Formula  Theory  Remark  Interface separation energy [J m-2]
orthorhombic BaSiN2 (010)/tetragonal NaMgAs (001), coincidence cell 2  ML-r2SCAN+rVV10  this method failed a lab check  0.6